La3SbI3 in No. 214
functional: ML-HSE06
predicted energy band gap: 0.00 eV